Machine-learning estimates, not calculations

| crystal | method | remark | work of separation [J/m²] |
|---|---|---|---|
| CuAl<sub>2</sub> (101)/TaIr<sub>3</sub> (100) junction | ML-r2SCAN+rVV10 | - | 5.03 |
| ZrRh<sub>3</sub> (100)/PtGeSe (010) junction | ML-r2SCAN+rVV10 | this method failed a lab check: work of separation | 2.56 |
| Na (100)/TiGe<sub>2</sub> (111) junction | ML-r2SCAN+rVV10 | - | 1.02 |
| Mo (110)/Hf<sub>3</sub>Al<sub>3</sub>C<sub>5</sub> (0001) junction | ML-r2SCAN+rVV10 | - | 3.59 |
| ScSe (100)/Cu<sub>2</sub>CdSiTe<sub>4</sub> (103) junction | ML-r2SCAN+rVV10 | this method failed a lab check: work of separation | 0.74 |
| ScPd<sub>3</sub> (110)/LaFeO<sub>3</sub> (100) junction | ML-r2SCAN+rVV10 | this method failed a lab check: work of separation | 2.32 |
| SnNb<sub>2</sub>O<sub>6</sub> (100)/ferroelectric orthorhombic HfO<sub>2</sub> (210) junction | ML-r2SCAN+rVV10 | - | 0.79 |
| Ba<sub>2</sub>ZnO<sub>3</sub> (001)/ZnSe (100) junction | ML-r2SCAN+rVV10 | - | 0.98 |
| P42/mmc PtS(100) on Fm-3m K2O(111) | ML-r2SCAN+rVV10 | - | 1.48 |
| Zr<sub>2</sub>InN (10-10)/Ni<sub>3</sub>Si (100) junction | ML-r2SCAN+rVV10 | - | 2.71 |
| Pt<sub>3</sub>Ge<sub>2</sub> (100)/Yb (111) junction | ML-r2SCAN+rVV10 | - | 3.77 |
| V<sub>6</sub>Si<sub>5</sub> (110)/KLaTe<sub>2</sub> (01-12) junction | ML-r2SCAN+rVV10 | this method failed a lab check: work of separation | 1.29 |